1. O₂PbSTi (space group Pmn2₁): ML-r²SCAN + SOC coefficient α of the linear-in-k spin splitting in the conduction band 0.2250 eV Å
2. BiLaO₂Se (space group Cmcm): ML-r²SCAN + SOC coefficient α of the linear-in-k spin splitting in the conduction band 0.0000 eV Å
3. F₂N₄NaO₂ (space group P2/c): ML-r²SCAN + SOC coefficient α of the linear-in-k spin splitting in the conduction band 0.0000 eV Å
4. Br₃Cs₃Li₃Se₄Ta (space group P4̄): ML-r²SCAN + SOC coefficient α of the linear-in-k spin splitting in the conduction band 0.0961 eV Å